- tetragonal MoFe2O6 (P-42_1m, No. 113): ML-DFT-HSE06 optical dielectric constant 6.12
- Hf(10-10)/P(010) stack: ML-r2SCAN+rVV10 with HSE06 band edges (remark: this method failed a lab check) Schottky barrier to the conduction band 0.25 eV
- monoclinic Ru2Co3Mn3(10-1) surface (C2, No. 5): ML-RPBE Ead of H using RPBE -0.57 eV
- R-3m RbErO2(10-11) on R-3m SrZrN2(10-14): ML-r2SCAN+rVV10 (remark: this method failed a lab check) separation work 0.72 J m⁻²